Machine-learning estimates, not calculations

compound; theory; remark; work of separation W_sep [J/m^2]
cubic CuS2(110) on a cubic Ge(100) substrate; estimated r²SCAN+rVV10; this method failed a lab check: work of separation; 1.25
I-42d ZnSnP2(100) on Fd-3m Si(110); estimated r²SCAN+rVV10; -; 1.82
SiC(100) (F-43m) on a hexagonal LaSeF(10-12) substrate; estimated r²SCAN+rVV10; -; 2.34
trigonal PdTe2(0001) on a monoclinic ZrTe3(001) substrate; estimated r²SCAN+rVV10; -; 0.36
cubic Li(100) on a cubic NaBr(100) substrate; estimated r²SCAN+rVV10; this method failed a lab check: work of separation; 0.29
tetragonal Mn2Au(001) on a cubic DyNiSb(110) substrate; estimated r²SCAN+rVV10; this method failed a lab check: work of separation; 2.45
tetragonal PbTiO3(210) on a tetragonal AlInP2(100) [zincblende (110)] substrate; estimated r²SCAN+rVV10; -; 1.09
Fm-3m Pt(110) on Pnma Sb2S3(101); estimated r²SCAN+rVV10; this method failed a lab check: work of separation; 2.17
tetragonal Sn(101) on an orthorhombic CrB(010) substrate; estimated r²SCAN+rVV10; -; 3.1
rhombohedral B6O(10-11) on a hexagonal BaAl2O4(0001) substrate; estimated r²SCAN+rVV10; -; 3.19
hexagonal ZrB2(0001) on a cubic Fe(111) substrate; estimated r²SCAN+rVV10; -; 4.51
cubic LaMg(111) on a cubic TmAu(111) substrate; estimated r²SCAN+rVV10; -; 2.21
cubic Cu(111) on a GaSe(0001) (P-6m2) substrate; estimated r²SCAN+rVV10; this method failed a lab check: work of separation; 0.61
tetragonal PbF4(001) on a tetragonal GeO2(100) substrate; estimated r²SCAN+rVV10; -; 0.64
BaO-terminated BaZrO3(001) covered by Sb(0001); estimated r²SCAN+rVV10; this method failed a lab check: a work of adhesion's change between two substrates; 0.33
orthorhombic ZnCl2(010) on an orthorhombic Sc2S3(001) substrate; estimated r²SCAN+rVV10; -; 0.81